# Estimates from a network trained on simulations for real and hypothetical materials (not calculations)

When monolayer PtS2 on As(0001) is calculated with ML-r2SCAN+rVV10, the energy per unit area to separate the interface into unrelaxed slabs is 0.28 J m-2. When the (0001) surface of Hf8N7As2 [P-3m1] is calculated with ML-DFT-r2SCAN, the surface formation energy is 0.07 J m-2.